| Crystal | Space group | Theory | Result |
|---|---|---|---|
| Ni2Mn2Th2Ca4Ge11 | Pmm2 | ML-DFT (r2SCAN) | volume 20.1 Å³/atom |
| cadmium plutonium strontium oxide (Cd2PuSrO6) | R3 | ML-r²SCAN shifted to the HSE06 gap | birefringence at long wavelengths 0.062 |
| AlGa2AgGe2P6 | P-1 | ML-r²SCAN and r²SCAN+rVV10 | highest polar longitudinal frequency 459 cm-1 |
| BiSbSO2F6 | P21/c | ML-DFT (r2SCAN) | total infrared intensity 3934 km/mol |